# Learned estimates of DFT results for materials that may not exist (not calculations)

Ge4 Sn5 Te3 in P1, triclinic was studied in ML-DFT-r2SCAN, where its modulus of rigidity equals 22.1 GPa. Nb4 Si1 Te1 in P4/mcc, tetragonal was studied in ML-DFT-r2SCAN, where its modulus of rigidity equals 83 GPa.